Surrogate-model predictions

monoclinic HfO2, complex of an aluminum atom occupying a hafnium site and a Cr_i interstitial by ML-estimated HSE06 → reaction energy gain for Al_Hf(-1) + Cr_i(-1) → Al_Hf–Cr_i(-2) 0.34 eV